Estimates from a network trained on simulations for known or invented materials (not simulated directly).

Compound  Functional  Density [g/cm³]
amorphous Ga₇Ge₃₁Te₃₆S₂₆ (at.%)  an ML model of a learned potential  4.52
amorphous Si₄Sb₁₀Se₈₆ (at.%)  an ML model of a learned potential  4.29